Within ML-DFT (r2SCAN), Y2Zn4PtNi3 (P-4m2) is found to have a plasma frequency ω_p of 4.5 eV.